Machine-learning estimates, not calculations

crystal	symmetry	system	functional	result
zircon-type ZrSiO4	No. 141	migration of the I interstitial, singly positive	estimated r2SCAN	migration barrier 0.29 eV
CaF2	Fm-3m	Na on Ca's site next to interstitial N	estimated HSE06	binding energy of the complex for neutral defects (isolated defects minus complex) 3.32 eV